Predictions of a model fitted to DFT.

With ML-r2SCAN+D3, we obtain for amorphous Ge20Ga5Se75 (remark: a learned potential made the glass) a predicted electronic band gap ignoring tail states of 1.7 eV.

Calculations on Ir(111)/Al2SiO5(101) (andalusite type) with ML-r2SCAN+rVV10 with HSE06 band edges yield an n-type barrier height of 3.4 eV.

Calculations on an isolated Sc solute atom in omega-Hf with ML-r2SCAN yield a solution energy referenced to the solute's elemental chemical potential of 0.0 eV.

Calculations on the (130) NiTiB surface (#63) with ML-r2SCAN yield a work function of 4.4 eV.